Predictions of a model fitted to DFT for real and hypothetical materials:

* Fe5Co6Sb (Immm), (001) surface: ML-r2SCAN surface energy σ 2.0 J m-2
* Cu15Ge4 (I-43d), (211) slab: ML-r2SCAN surface energy σ 1.3 J m-2